Surrogate-model predictions for known or invented materials (not calculations):

compound & method & energy per unit area to separate the interface into unrelaxed slabs [J/m2] \\
\hline
cobalt disilicide (110)/molybdenum diselenide monolayer & ML-r2SCAN+rVV10 & 0.66 \\
aluminum(100)/tin diselenide monolayer & ML-r2SCAN+rVV10 & 5.86 \\